Surrogate-model predictions

* cubic zinc monoselenide [F-43m, cubic], diffusion of interstitial W, zinc-blende, doubly positive: ML-estimated r²SCAN migration barrier 1.09 eV
* In2O3 [Ia-3], Sn migration by the interstitial mechanism, bixbyite, charge +2: surrogate r²SCAN migration barrier 1.41 eV
* monoclinic aluminum(III) oxide [C2/m, monoclinic], diffusion of interstitial W, θ-phase, singly positive: ML-estimated r²SCAN migration barrier 0.77 eV
* HfO2 [Pca21], P migration by the interstitial mechanism, polar orthorhombic, charge +1: ML-estimated HSE migration barrier 1.17 eV
* GeO2 [P42/mnm], Be migration by the interstitial mechanism, rutile, charge +2: ML-predicted r²SCAN migration barrier 0.62 eV
* GaAs [F-43m], Fe migration by the interstitial mechanism, zinc-blende, charge +3: ML-estimated HSE migration barrier 0.88 eV
* ZrO2 [P42/nmc], Ti migration by the interstitial mechanism, tetragonal, charge +1: ML-predicted HSE migration barrier 2.16 eV
* cubic zinc monosulfide [F-43m, cubic], diffusion of interstitial Sb, zinc-blende, singly positive: surrogate HSE migration barrier 0.8 eV